| Crystal | Method | Remark | Young's modulus E [GPa] |
|---|---|---|---|
| amorphous Ga0.54Ta0.41Mg0.05O1.885 | ML-r²SCAN+rVV10 | a learned potential made the glass | 94 |
| amorphous Ge0.09Sb0.08Se0.57S0.26 | ML-r²SCAN+rVV10 | a learned potential made the glass | 12.9 |
| amorphous Si0.73C0.2O0.07 (mass density 2.331 g cm⁻³) | ML-r²SCAN+rVV10 | a learned potential made the glass | 130 |
| amorphous Si56Al44 oxynitride with 30% N | ML-r²SCAN+rVV10 | a learned potential made the glass | 147 |
| amorphous B60Co36Nb4 | ML-r2SCAN meta-GGA | a learned potential made the glass; the modulus is about 15% above a fully relaxed glass's | 242 |
| amorphous Al0.64Zr0.25Hf0.11O1.68 | ML-r²SCAN+rVV10 | a learned potential made the glass | 151 |
| amorphous Si82Te11Se7 oxide | ML-r²SCAN+rVV10 | a learned potential made the glass | 59 |
| amorphous Zr0.81P0.19 | ML-r2SCAN meta-GGA | a learned potential made the glass; the modulus is about 15% above a fully relaxed glass's | 101 |
| amorphous Si80Zr12B8 oxide | ML-r²SCAN+rVV10 | a learned potential made the glass | 61 |
| amorphous Al0.35Si0.29Mg0.27K0.09O1.42 | ML-r²SCAN+rVV10 | a learned potential made the glass | 89 |
| amorphous Si0.8P0.14Sr0.06O2.01 | ML-r²SCAN+rVV10 | a learned potential made the glass | 61 |
| amorphous In49Sn31Si20 oxide | ML-r²SCAN+rVV10 | a learned potential made the glass | 103 |